Estimated by a model fitted to DFT

GaP, defect pair of Hf at the Ga position and Te at the P position; surrogate HSE06; binding energy (positive if they attract) (Fermi level at the conduction band's bottom): -0.19 eV
beta-Ga2O3, defect pair of As at the O position and Si at the Ga position; ML-HSE06; binding energy (positive if they attract) (Fermi level at mid-gap): -0.32 eV
GaN, defect pair of F in an interstitial position and Ni in an interstitial position; surrogate HSE06; binding energy (positive if they attract) (F_i(-1) + Ni_i(+2) → F_i–Ni_i(+1)): 1.38 eV
Ge, defect pair of a substitutional P atom and Fe in an interstitial position; ML-predicted HSE06 (remark: shallow levels aren't counted); transition level above valence band (+2/+1): 0.14 eV
rutile SnO2, defect pair of Al at the Sn position and Mg at the Sn position; ML-HSE06 (remark: shallow levels aren't counted); transition level above valence band (-1/-2): 1.55 eV
ferroelectric orthorhombic HfO2, defect pair of C at the Hf position and W at the Hf position; ML-HSE06 (remark: shallow levels aren't counted); transition level above valence band (+4/+3): 0.36 eV
bulk 2H-WS2, interstitial Sb (Sb(i)) diffusion, -1 charge state; ML-estimated r2SCAN; migration barrier: 0.98 eV
SiC (F-43m), Ti migration by the interstitial mechanism, 3C, charge +1; ML-predicted r2SCAN; migration barrier: 2.36 eV
α-Al2O3 (R-3c, rhombohedral), defect pair of Li at the Al position and Ta at the Al position; surrogate HSE06; binding energy (positive if they attract) (Li_Al(0) + Ta_Al(+2) → Li_Al–Ta_Al(+2)): 0.7 eV
ZrSiO4 (I4_1/amd, tetragonal), defect pair of Cu at the Si position and P at the Si position; surrogate HSE06; binding energy (positive if they attract) (Cu_Si(-2) + P_Si(+1) → Cu_Si–P_Si(-1)): 0.77 eV
BN (F-43m), Be on B's site next to Re on B's site; ML-predicted HSE06; binding energy (positive if they attract) (Fermi level at the valence band's top): 1.48 eV
quartz (SiO2) (P3_221, trigonal), defect pair of Hf at the Si position and Te at the O position; ML-predicted HSE06; binding energy (positive if they attract) (Fermi level at mid-gap): 0.44 eV